Estimates, from a fitted model

# ML-estimated thermal conductivity [W/(m K)]; ML-estimated bulk modulus B [GPa]; ML-estimated average volume per atom [Å³]
Al3B12Se4 | 18 94 12.03
HfSe1.4Te0.6 | 2.8 35.9 26.4
iodine(III) fluoride | 1.1 13.5 17.30
In0.95Ga0.05Sb | 7.2 47.2 33.9
HgZnGe2As4 | 3.0 71 23.6
K5LaBr5I3 | 0.57 13.9 38.8
O6Sc2Se | 6.2 165 11.33
NaEuS2O8 | 3.4 58 12.53
NiLi2GeSe4 | 1.8 39.6 21.5
Ni3Ga0.1In1.9S2 | 11 86 15.96
KAg9Te5 [R-3c] | 0.22 43.8 24.9
Cu3NbS3.52Se0.48 | 2.9 44.8 20.4
BaZrMoO5F2 | 1.6 60 14.68
lithium aluminum disulfide | 10 50 19.69
Cu3Se4Ag | 7.8 58 20.4
Ti2ON2 [P-3m1] | 7.2 215 10.50